Q: What does ML-r2SCAN+rVV10 with HSE06 band edges give for the β-YSF (10-10)/thortveitite-type In2Si2O7 (010) interface?
A: The valence band discontinuity ΔEv (positive if higher in the film) is 1.35 eV.

Task: estimate the ML-r2SCAN+rVV10 with HSE06 band edges result for the rhombohedral NaRhO2 (10-14)/cubic Si (110) interface, fit 2.
Answer: valence band discontinuity ΔEv (positive if higher in the film) -0.90 eV